These calculated values have been blurred a little, so none is exact

cubic In₂O₃ (space group Ia3̄, #206), diffusion of indium-site silicon via indium vacancies, bixbyite, doubly negative
functional: approximate r²SCAN
migration barrier for 3D percolation: 1.93 eV

monoclinic HfO₂ (space group P2₁/c, #14), barium–scandium defect pair (Ba_Hf–Sc_Hf)
functional: approximate HSE06
remark: the host may rearrange around Ba_Hf–Sc_Hf(0); the host may rearrange around Ba_Hf(+1); a lower state of Ba_Hf(+1) may be missing
binding energy E_b ((Ba_Hf-Sc_Hf)× formed from Ba_Hf• + Sc_Hf′, positive = bound): 0.67 eV

4H-SiC, complex of a substitutional sulfur impurity at the carbon site and a substitutional vanadium impurity at the silicon site
functional: approximate HSE06
binding energy E_b ((S_C-vanadium_Si)× formed from S_C• + vanadium_Si′, positive = bound): 1.57 eV

sapphire (Al₂O₃), fluorine–gallium defect pair (F_O–Ga_Al)
functional: approximate HSE06
(-1/+1) level relative to the valence band maximum: 6.33 eV